Within ML-r²SCAN+rVV10, bilayer SnC$_4$N$_2$H$_8$O$_4$ (remark: this method failed a lab check) is found to have a separation work of 0.376 J m-2. Within ML-r²SCAN+rVV10, bilayer Cu2As4Te3Cl2 (remark: this method failed a lab check) is found to have a separation work of 0.331 J m-2.